Machine-learning estimates, not calculations

Calculations on Sr(001) on Nb2O5(100) (B-type pentoxide structure) with estimated r2SCAN+rVV10 (remark: this method failed a lab check: a work of adhesion's change between two substrates) yield a work of separation of 1.9 J/m².

Calculations on a HfIr₃(100)/YPt₂(110) stack with estimated r2SCAN+rVV10 yield a work of separation of 4 J/m².